Approximate values: calculated results with some random noise added.

The metastable transition level above valence band (+2/+1) for C on P's site next to C on P's site in zinc-blende InP (F-43m), according to approximate r²SCAN, is 0.4 eV.
Result for the H_i-V_Zr associate in zircon (ZrSiO4) (remark: the host may rearrange around v_Zr–H_i(0)), approximate PBE0 level, metastable transition level above valence band (0/-1): 1.5 eV.
For the metastable transition level above valence band (+2/+1) of the V_O-N_O associate in ferroelectric orthorhombic HfO2 (remark: a level of N_O–v_O may be missing), approximate HSE yields about 1.88 eV.
With exchange and correlation described by approximate HSE, the metastable transition level above valence band (-1/-2) for the P_Si-F_O associate in hafnon (HfSiO4) is about 5.6 eV.
The metastable transition level above valence band (+1/0) obtained with approximate HSE for the V_O-La_Hf associate in hafnon (HfSiO4) is 4.12 eV.
Evaluating the metastable transition level above valence band (-1/-2) for the Sr_Hf defect in o-HfO2 (Pca21, #29) with approximate r²SCAN gives -0.4 eV.
